# A fitted model's guesses for real and hypothetical materials

ML-r2SCAN+rVV10 with HSE06 band edges predicts that F-43m BN(110) on P42/mnm MnF2(110) has a valence offset (film less substrate) of -0.07 eV.
ML-r2SCAN+rVV10 with HSE06 band edges predicts that orthorhombic Ca3SiO(001) grown on hexagonal Si3N4(11-20) has a valence offset (film less substrate) of 3.09 eV.
ML-r2SCAN+rVV10 with HSE06 band edges predicts that trigonal SnS2(0001) grown on rhombohedral La2GeI2(0001) has a valence offset (film less substrate) of -1.80 eV.
ML-r2SCAN+rVV10 with HSE06 band edges gives monoclinic HfZrO4(001) [ferroelectric hafnia (100)] grown on cubic GaAs(110) a valence offset (film less substrate) of -3.77 eV.
ML-r2SCAN+rVV10 with HSE06 band edges predicts that orthorhombic La3TaO7(110) grown on trigonal Pr2O3(0001) (remark: 4f levels left out) has a valence offset (film less substrate) of 0.35 eV.
ML-r2SCAN+rVV10 with HSE06 band edges gives monoclinic Al2O3(100) grown on cubic ScNiSb(100) a valence offset (film less substrate) of -4.62 eV.
ML-r2SCAN+rVV10 with HSE06 band edges predicts that monoclinic MgWO4(110) grown on hexagonal AgCoO2(10-10) has a valence offset (film less substrate) of -2.11 eV.
ML-r2SCAN+rVV10 with HSE06 band edges predicts that 6H SiC(0001)A on P21/c SrBiO3(010), fit 2 has a valence offset (film less substrate) of -0.50 eV.
ML-r2SCAN+rVV10 with HSE06 band edges gives hexagonal YCuO2(11-20) grown on orthorhombic GeS(001) a valence offset (film less substrate) of -0.99 eV.
ML-r2SCAN+rVV10 with HSE06 band edges gives I-42d CaGeN2(001) on R-3m KSmS2(10-14) (remark: 4f levels left out) a valence offset (film less substrate) of 0.40 eV.
ML-r2SCAN+rVV10 with HSE06 band edges gives Pnma SnS(100) on Pn-3m Ag2O(100) a valence offset (film less substrate) of 0.50 eV.
ML-r2SCAN+rVV10 with HSE06 band edges predicts that cubic HoNiSb(100) grown on rhombohedral NiBr2(0001) (remark: 4f levels left out) has a valence offset (film less substrate) of 2.31 eV.
ML-r2SCAN+rVV10 with HSE06 band edges predicts that Pbcn CaNb2O6(010) on Pnma Sr2Si(001) has a valence offset (film less substrate) of -4.53 eV.
ML-r2SCAN+rVV10 with HSE06 band edges gives cubic CdSe(100) grown on cubic SiC2N4(100) a valence offset (film less substrate) of 1.02 eV.
ML-r2SCAN+rVV10 with HSE06 band edges gives cubic Gd2O3(110) grown on tetragonal Cu2ZnGeS4(110) (remark: 4f levels left out) a valence offset (film less substrate) of -1.56 eV.
ML-r2SCAN+rVV10 with HSE06 band edges gives cubic K2PdCl6(110) grown on monoclinic CaAl4O7(100) a valence offset (film less substrate) of -0.84 eV.